Compound & Functional & Remark & ΔE$_f$ [eV/atom] \\
\hline
amorphous Ge$_{0.72}$Ta$_{0.28}$O$_{1.78}$N$_{0.24}$ & ML-r2SCAN & a learned potential made the glass & -2.2 \\